Estimates, from a fitted model

Columns: ML-estimated coefficient of thermal conductivity [W/(m K)]; ML-estimated bulk modulus [gigapascals]; ML-estimated hardness [gigapascals]; ML-estimated maximum zone-centre phonon frequency [cm⁻¹]; ML-estimated shear modulus [GPa]
tetragonal Nd4Si2S3O7 (I4_1/amd, No. 141) | 2.58, 113, 6.8, 818, 56
RbBiTe2 | 0.68, 27.6, 0.75, 126, 15.4
KRb5S3 | 1.36, 19.3, 0.51, 166, 8.3
Sr4NdO(BO3)3 | 1.42, 85, 5.9, 1312, 38.4
Gd2PdS4 | 1.80, 81, 3.46, 351, 35.5
CaTe0.768Se0.192 | 3.81, 42.7, 1.79, 196, 27.5
YbPS3 | 1.67, 44.0, 2.53, 507, 22.5
TlSmS2 | 1.20, 45.9, 1.66, 242, 25.0
K3Bi2I6Cl2.82F0.18 | 0.255, 14.4, 0.54, 242, 6.9
Be0.08Cd0.92Te | 2.15, 43.2, 0.90, 327, 15.1
Zn0.96Mg0.04CO3 | 3.15, 126, 4.48, 1424, 54
Cs2NaBiBr6 | 0.309, 16.5, 0.60, 179, 8.8
La2Mg2Hf2AlN7 | 3.03, 153, 12.5, 770, 97
NdAl2AgO5 | 3.46, 166, 10.5, 777, 81
AgSbSeCl2 | 0.400, 31.2, 0.61, 273, 12.0
Rb6Pd2Se7 | 0.87, 20.7, 1.10, 250, 9.4